Estimates, from a fitted model

Columns: ML-estimated phonon thermal conductivity [W/(m K)]; ML-estimated melting temperature T_m [K]
Pr2As7Pt12 = 1.40 1478
MnS3 = 5.4 1020
MnRhBi (No. 216) = 3.59 1203
La2Mo3O4 = 5.6 1990
Ho15S22 = 3.20 1971
Eu2Be2P3 = 3.96 1747
NbRhGe = 12.6 1931
NdInSrO4 = 3.34 2104
LuMn0.51Ni0.49Sb = 3.37 1556
Eu0.96Rh0.8Fe3.2Sb11.94 = 1.44 1130
Ca2.4Tm1.6Bi3 = 1.78 1694
Pt3(SrS)2 = 1.57 1590
Cu0.39Ag0.61InTe2 = 1.77 1009
ScSb2Rh = 3.18 1587
Bi2Te0.13Se2.87 = 0.93 969
Sm4Si21Pd10 = 4.55 1407
BaCuSn = 1.99 1151
OTl = 2.51 970
ZnNbP (No. 62) = 7.5 1695
EuNi0.4875Cu1.4625As2 = 2.06 1327
CuIn0.3Al0.7Te2 = 3.98 1154
Na0.8K0.2 = 1.16 373